Estimates, from a fitted model

# ML-estimated enthalpy of formation from the elements [eV per atom]; ML-estimated Debye θ [K]; ML-estimated highest optical phonon frequency [cm^-1]
Ti$_3$O$_{2.85}$Te$_{0.15}$N$_2$ = -2.46, 598, 777
Tl$_2$CoCl$_4$ = -1.09, 142, 283
CaCo$_2$Ru$_4$O$_{11}$ = -1.45, 485, 691
Si3Ir5 = -0.56, 309, 447
GeIN (space group R3m) = -0.09, 211, 929
K$_9$LiFeH$_{19}$Pd$_3$ = -0.32, 283, 1674
Ca$_5$SrO$_6$ (space group C2/m) = -3.26, 576, 449
La$_3$Y$_2$Ni$_9$ = -0.38, 233, 245
Sm$_3$In$_3$Ru$_2$Cl$_4$O$_{11}$ = -2.28, 314, 717
HfTi$_2$Se$_6$ = -1.28, 215, 282
NaMgAsH12O10 (space group Pmn21) = -1.36, 411, 3013
Nb$_8$Cr = 0.00, 276, 248
Rb$_2$HgCuCl$_6$ (space group I4/mmm) = -1.41, 164, 333
FBi = -1.38, 151, 230
MoPtO$_4$ = -1.40, 327, 840
IrB$_5$ = -0.18, 621, 1050
NiBi2 = -0.02, 158, 179
MnCo5 = -0.05, 449, 285
Na3GaH6 = -0.18, 376, 1690
LaSn2 = -0.72, 218, 160
LaAl$_{0.2}$Ni$_{4.8}$ = -0.28, 371, 307
Sn$_7$As$_4$ = -0.11, 223, 151
KVO$_2$F$_2$ = -2.71, 309, 955
La$_2$STe$_2$ = -2.02, 217, 230